Near room temperature, the ML-estimated Debye temperature Θ_D of HfNi2B (space group #225) is 422 K.